* Y₂ZrGe₃ in Pnma, #62: ML-GGA-PBEsol rigidity modulus 56 GPa
* Zr₃Cu₂Sb₄ in C2/m, #12: ML-r²SCAN predicted band gap 0.00 eV
* Co₆Si₂Ge₄Mo₃ in P2/c, #13: ML-r²SCAN Drude plasma energy ħΩ_p 2.01 eV
* Y₃O in R3̄, #148: ML-r²SCAN predicted band gap 0.00 eV
* In₃Co electrode on amorphous SiO₂: ML-r²SCAN (remark: a learned potential made the glass) ideal work of separation with unrelaxed surfaces 0.04 J/m²
* Ni2Ge3O8 in C2/m, Hf on Ni's site: ML-DD-RSH-CAM (remark: further charges may be stable) acceptor ionization energy (1-/0) 5.69 eV
* SiO₂(110) [I4̄2d]/orthorhombic GeAsSe(001): ML-r2SCAN+rVV10 (remark: this method failed a lab check) interface separation energy 0.59 J/m²
* Sr₆LiCa₈Sn₂ in R3m, #160: ML-r2SCAN, quasi-harmonic to first order direction-averaged linear expansion coefficient αL(300 K) computed with the r2SCAN functional 19.5 10⁻⁶/K
* interface of Al₀.₃₁₂₅Ga₀.₆₈₇₅P₀.₆₈₇₅Sb₀.₃₁₂₅ with In₀.₄₃₇₅Al₀.₀₆₂₅Ga₀.₅P, coherently strained to (110)-oriented GaP: ML-HSE06 with spin–orbit coupling (remark: this method failed a lab check) Ev(first layer) - Ev(second layer) 0.62 eV
* ErK₂Zn in Fm3̄m, #225, (211) surface: ML-LDA surface energy per unit area 0.34 J/m²
* SrIn₂P₂ in P2₁/m, #11, P-on-In antisite defect: ML-HSE06 (remark: further charges may be stable) (0/1+) charge transition level above the VBM 0.53 eV
* La₂Ti₃O₉ in C2/m, #12, O monovacancy: ML-HSE06 (remark: further charges may be stable) acceptor ionization energy (1-/0) 3.59 eV
* BaCaTiO₄ in P4/nmm, #129, (001) surface, from the bulk band edges: ML-HSE06 ionization energy 4.21 eV
* YInSe₃ in Fddd, #70, (100) surface: ML-r²SCAN ionization energy 5.87 eV
* trigonal SnS₂(0001)/tetragonal Bi₂O₂Te(103): ML-r2SCAN+rVV10 (remark: this method failed a lab check) interface separation energy 0.35 J/m²
* Fm-3m KBr(100) on P-3m1 Ge2Sb2Te5(0001): ML-r2SCAN+rVV10 (remark: this method failed a lab check) interface separation energy 0.21 J/m²
* Na₂₁Mg₂GaSn₇ in P6̄m2, #187: ML-r²SCAN Drude plasma energy ħΩ_p 1.02 eV
* SrF₂Se₂ in P3̄m1, #164: ML-r2SCAN+rVV10 (remark: without LO-TO splitting) highest Γ-point phonon frequency 353 cm-1
* Nd₄Zr₃TiO₁₄ in R3̄m, #166, O diffusion via vacancies, ion charge: -2, path: the easiest: ML-r2SCAN on a learned potential's paths migration barrier 0.62 eV
* PbSbO₂Br in Cmcm, #63: ML-r2SCAN+rVV10, averaged at 300 K average effective mass of holes 1.39 m_0
* monolayer WSSe (Se side down)/Fe(110) interface: ML-r2SCAN+rVV10 work of separation without relaxation 1.19 J/m²
* monolayer InSe/CoSi₂(111) interface: ML-r2SCAN+rVV10 work of separation without relaxation 0.32 J/m²
* La₂O₂(O₂) in C2/m, #12, Cl-on-O substitution: ML-r2SCAN with HSE06 band edges (remark: further charges may be stable) (0/1+) charge transition level above the VBM 1.98 eV
* CaMg₂Au₄ in I4/mmm, #139, (310) surface: ML-RPBE RPBE adsorption energy of H 0.06 eV
* Sr₃AlP₃ in P6₃/m, #176: ML-r2SCAN, quasi-harmonic to first order direction-averaged linear expansion coefficient αL(300 K) computed with the r2SCAN functional 11.8 10⁻⁶/K
* Zr₀.₇₇Hf₀.₁₄La₀.₀₉O₁.₃N₀.₄₃ glass: ML-r2SCAN with HSE06's shift (remark: a learned potential made the glass; this method failed a lab check) predicted Tauc gap 3.52 eV
* film of NbAu₂ on CdS(101̄0): ML-r²SCAN areal energy density of the interface 0.90 J/m²
* Li₄Na₅CuCd₄In₁₀S₂₄ in P4̄, #81: ML-r2SCAN+rVV10 bulk modulus B0 43.7 GPa
* Ca₅Sc₂HgO₁₀ in P1̄, #2, O diffusion via vacancies, ion charge: -2, path: the easiest: ML-HSE06 on a learned potential's paths migration barrier 1.02 eV
* Ca₃SnO in Pm3̄m, #221, Sb-on-Sn substitution: ML-HSE06 (remark: further charges may be stable) (0/1+) charge transition level above the VBM 0.35 eV
* RhPt₂Mg₃ in P3̄m1, #164, (101̄3) surface: ML-r²SCAN WF 4.27 eV
* CdInPS in Pmn21: ML-r²SCAN rigidity modulus 24.6 GPa